A fitted model's guesses for known or invented materials (not simulated directly).

* Y<sub>3</sub>Al<sub>2</sub>Se<sub>5</sub>F<sub>5</sub> [P3<sub>2</sub>21], antisite Se on the F sublattice, in the growth that favours it most: ML-r2SCAN with HSE06 band edges (remark: further charges may be stable) formation energy (E<sub>F</sub> = E<sub>g</sub>/2) 1.5 eV
* strontium phosphide (Sr<sub>3</sub>P<sub>14</sub>) [P2<sub>1</sub>/c], Ga substitutional on P, in the growth that favours it most: ML-r2SCAN with HSE06 band edges (remark: further charges may be stable) formation energy (E<sub>F</sub> = E<sub>g</sub>/2) 1.3 eV
* TeO<sub>2</sub> [Fdd2], Cl substitutional on O, in the growth that favours it most: ML-r2SCAN with HSE06 band edges (remark: further charges may be stable) formation energy (E<sub>F</sub> = E<sub>g</sub>/2) 1.4 eV
* Ag2ZrSi3O9 [P63/m], P on Si's site, in the growth that favours it most: ML-r2SCAN with HSE06 band edges (remark: further charges may be stable) formation energy (E<sub>F</sub> = E<sub>g</sub>/2) 1.2 eV
* copper chromium hafnium sulfide (CuCrHfS<sub>4</sub>) [P2/m], interstitial S, in the growth that favours it most: ML-r2SCAN+rVV10 with HSE06 band edges (remark: further charges may be stable) formation energy (E<sub>F</sub> = E<sub>g</sub>/2) 1.9 eV
* copper hafnium oxide (CuHfO<sub>3</sub>) [R3c], F at an interstitial site: an ML model of the study of a defect (r2SCAN, against HSE06's band edges) (remark: further charges may be stable) formation energy of the defect with the Fermi level at mid-gap, under growth conditions that favour it 1.6 eV
* barium zirconium oxide (Ba<sub>2</sub>Zr<sub>7</sub>O<sub>16</sub>) [R-3], Au substitutional on O, in the growth that favours it most: ML-r2SCAN with HSE06 band edges (remark: further charges may be stable) formation energy (E<sub>F</sub> = E<sub>g</sub>/2) 3.5 eV
* yttrium bismuth protactinium oxide (Y<sub>12</sub>Bi<sub>3</sub>PaO<sub>28</sub>) [C2/m], Zr substitutional on Y, in the growth that favours it most: ML-r2SCAN with HSE06 band edges (remark: further charges may be stable) formation energy (E<sub>F</sub> = E<sub>g</sub>/2) 0.0 eV